Properties predicted by machine learning for materials that may not exist:

With ML-r2SCAN+rVV10 with HSE06 band edges, we obtain for a film of cubic AlAs (100) on monoclinic MgV2O6 (001) a VBM of the film relative to the substrate of 3.14 eV. Calculations on Mg2Er on 4H-SiC(0001) with ML-DFT (r2SCAN) yield an interface energy of 0.94 J m-2.